| Formula | Space group | Method | α_V/3 at 300 K (r2SCAN) [ppm/K] |
|---|---|---|---|
| Cu6ScY3S2 | C2, #5 | ML-r2SCAN, quasi-harmonic to first order | 14.9 |
| In16GeAs15 | I-43m | ML-r2SCAN, quasi-harmonic to first order | 5.8 |